ML estimates (not calculations):

We ran ML-DFT-r2SCAN on Y2NiSn [P21/m] and found that its interband contribution to ε_2 at 1.25 eV is 27.8.
We ran ML-DFT-r2SCAN on GaAu3 [#156] and found that its ⟨ε_2^inter⟩ (800–2500 nm) is 46.9.